Estimates, from a fitted model

# ML-estimated bulk modulus [GPa]; ML-estimated volume per atom [Å³]; ML-estimated Young's modulus E [GPa]; ML-estimated room-temperature thermal conductivity [W/(m K)]; ML-estimated melting point T_m [K]
CoPTe3 = 33.7, 25.8, 45, 2.49, 896
Li4Cl3BrO3 = 21.4, 17.46, 27, 1.36, 559
CeMo2 = 128, 20.2, 90, 16.9, 1690
Ba7Al2Er6O19 = 116, 16.18, 140, 1.44, 2087
K2ZnCuN6O12 = 29.6, 13.11, 36, 1.50, 629
CaCTiO5 = 94, 11.41, 130, 2.83, 1365
ZrSe = 118, 19.92, 160, 6.3, 2230
Se3Sb4O12 = 47.8, 14.51, 75, 3.16, 1012
CuSbSeO = 79, 16.89, 79, 1.16, 1047
potassium calcium trifluoride (KCaF3) = 50, 16.75, 70, 4.44, 1409
Co3C2 = 248, 8.77, 250, 12.5, 1403
RbBN4O12 = 17.0, 13.30, 22, 1.52, 496
AsGaNi = 111, 15.06, 110, 18.6, 1091
Cd4Si2O7(OH)2 (Cmc21) = 89, 11.76, 90, 2.92, 1350
Al3As = 66, 19.25, 90, 18.9, 975
Co4O (Pm-3m) = 168, 10.89, 160, 18.4, 1505